Estimates, from a fitted model

Columns: ML-estimated total thermal conductivity [W m⁻¹ K⁻¹]; ML-estimated bulk modulus [GPa]; ML-estimated Debye temperature Θ_D [kelvins]
RbBeF3: 2.07, 22, 266
Nb₁.₈₈Sb₀.₁₂O₅: 2.75, 150, 450
EuSbSe₂O: 1.22, 61, 205
Al6Te5: 3.63, 33, 226
Sc₁.₂Yb₀.₈Si₂O₇: 5.1, 160, 576
NaCl₀.₈₅O₀.₁₅: 2.46, 27, 309
Sc₂MnTiO₆: 3.49, 170, 582
MnRhTe₃: 3.81, 57, 206
LuPdSn: 16.8, 110, 249
iron(III) iodide: 1.11, 13, 120
tetragonal SmIrSe₂O [P4/nmm, no. 129]: 2.51, 100, 221
RbAlTe₂: 1.12, 16, 144
GaAl₃P₄: 27.2, 90, 498
Hf₃Cu₄Sn₄: 17.3, 110, 286
RbZnBi: 1.87, 25, 159
Gd4Zr3O12 [P-1]: 2.29, 160, 474